Crystal	Symmetry	Functional	Maximum e_33 over all directions [C m⁻²]
ZnBeSi2P4	I-42m	ML-r²SCAN+rVV10 and r²SCAN	0.13
YNiSb	F-43m	ML-r2SCAN	0.38
Au2SrGeS4	I222	ML-r²SCAN+rVV10 and r²SCAN	0.42
TiBeN2	Pna2_1	ML-r2SCAN	1.23
Co7GaNa14Ge7S29	Pc	ML-r²SCAN and HSE06	0.18
CaMg2WO6	R3	ML-r2SCAN	1.07
B2SeTe2	I4_1md	ML-r2SCAN	0.23
ScSbO4	Pnc2	ML-r2SCAN	0.64
Mn2CoSr4O9	P1	ML-r²SCAN+U and HSE06	0.44
Ba3O5Ti	Cmc2_1	ML-r²SCAN+rVV10 and r²SCAN	0.76
GeSeS	P3m1	ML-r²SCAN+rVV10 and r²SCAN	0.39
magnesium selenide	F-43m	ML-r2SCAN	0.28
Fe2GeS3	Imm2	ML-r2SCAN	0.26
Bi3SeO9B	P6_3	ML-r2SCAN	1.47
MoTi3N6	Cmc2_1	ML-r2SCAN	1.19
Ti2MnCaO6	R3	ML-r²SCAN+U and HSE06	1.16